Estimates for ideal, clean interfaces

formula	functional	remark	ideal work of separation [J/m^2]
Co$_2$FeSi (110) on SrN$_6$ (113)	surrogate r²SCAN+rVV10	this method failed a lab check: work of separation	0.75
V$_2$C (110) on InNbO$_4$ (110)	surrogate r²SCAN+rVV10	this method failed a lab check: work of separation	3.65
MnTe (0001) on MgWO$_4$ (110)	surrogate r²SCAN+rVV10	-	0.75
LaGa$_2$ (10$\bar{1}$1) on CdCN$_2$ (01$\bar{1}$2)	surrogate r²SCAN+rVV10	this method failed a lab check: work of separation	1.15